The following values are all machine-learning estimates of the named functional's results, rather than calculations or measurements. Some random noise has been added.

In the ML-predicted r2SCAN description of an extra Mn atom between lattice sites at the plane of contact between a-Dy$_{0.6}$Hf$_{0.4}$O$_{1.7}$ and SiGe$_{3}$(001) (remark: an idealized interface; a learned potential made the glass), the segregation energy (dopant energy at the best interface site minus that inside the semiconductor) is -5.21 eV.
Entry for Ru(0001) on BiOCl(001) with 6.6e14 Cr atoms per square centimetre between them (remark: this method failed a lab check: a work of adhesion's change between two substrates): ML-predicted r2SCAN+rVV10 impurity-modified work of separation = 1.24 J/m^2.
The work of separation after relaxation for NiAl(110) on ε-TaN-type TaN(11$\bar{2}$0) with 9.6e14 atoms/cm² of Cl between them (remark: this method has passed no lab check, and failed one on pairs that react), according to ML-predicted r2SCAN+rVV10, is 0.41 J/m^2.
The table lists the ML-predicted HSE06 complex binding energy for neutral pair from neutral constituents (energy cost of separating the pair) for the complex formed by a substitutional La dopant and vanadium at an interstitial site in diamond (carbon) as 5.65 eV.
Within ML-predicted r2SCAN, the solute segregation energy (energy with the dopant at its preferred interface site less that with it in the semiconductor) for C substituting for Si at the interface of a-SrO on SiGe(001) (remark: an idealized interface; a learned potential made the glass) comes to -0.9 eV.
For a system consisting of the complex formed when an extra Fe atom between lattice sites joins the dopant-decorated vacancy Bi3V in α-Ge (remark: all defects neutral), the ML-predicted HSE06 binding energy of the added interstitial is about 1.3 eV.
System: the Cu(111)/Ti$_{2}$N(111) boundary decorated with Zr at 0.45 monolayer coverage (remark: not checked against measurements); functional: ML-predicted r2SCAN; relaxed adhesion energy (work per area to split the interface, minimized over which surface keeps the impurity): 3.0 J/m^2.
Evaluating the work of separation after relaxation for W(110) bonded to MoSi$_{2}$(101) with 6.2 B atoms per square nanometre in between (remark: not checked against measurements) with ML-predicted r2SCAN gives 3.90 J/m^2.
This section concerns the complex formed when an interstitial Fe atom joins the AsV complex in diamond-cubic Ge (Fd-3m), whose incremental binding energy (separate cluster and interstitial minus the combined complex, all neutral) in ML-predicted HSE06 is 3.3 eV.
For P on S's site next to interstitial vanadium in 2H-MoS2 (P63/mmc), the association energy (neutral defects, positive = bound) at the ML-predicted HSE06 level of theory is about 1.8 eV.
For the work of separation (relaxed separated slabs minus the joined interface, per unit area, with the impurity on its preferred side) for Co(0001) on ThO$_{2}$(111) with 6.3 B atoms per square nanometre where the two meet (remark: not checked against measurements), the ML-predicted r2SCAN value is about 2.0 J/m^2.
The short answer is that the ML-predicted HSE06 binding energy (neutral defects, positive = bound) for the Sc-Au pair (Sc_{Zn}–Au_{Zn}) in InGaZnO4 (No. 10, alloy in an ordered configuration) is 2.12 eV.
In the case of substitutional nickel neighboring substitutional nitrogen in silicon-I, the binding energy (energy released on pairing) for neutral defects from ML-predicted HSE06 is about 1.77 eV.
Note on In(101) bonded to Sr-terminated SrVO$_{3}$(001) with 2.7e14 Si atoms per square centimetre in between (remark: not checked against measurements): impurity-modified work of separation with ML-predicted r2SCAN is 0.9 J/m^2.
ML-predicted r2SCAN | a single S atom replacing Ge at the buried interface of V$_{3}$Ge-covered Ge(110) (remark: an idealized interface) | interface segregation energy | -3.10 eV
For a single Ru interstitial at the buried interface of RhGe (MnP type)-covered Si(001) (remark: an idealized interface), we find the ML-predicted r2SCAN interfacial segregation energy to be about -2.3 eV.
Turning to a single Ga atom replacing Si at the Si(001) face beneath a layer of a-Y$_{2}$O$_{3}$ (remark: an idealized interface; a learned potential made the glass), the ML-predicted r2SCAN interfacial segregation energy amounts to 0.3 eV.
With exchange and correlation described by ML-predicted r2SCAN, the relaxed work of separation (cost per unit area of detaching the film, with the impurity on the more favourable face) for Sb(0001)/NiGe(011) with B at a dose of 9.1e14 cm^-2 between film and substrate (remark: not checked against measurements) is 0.1 J/m^2.
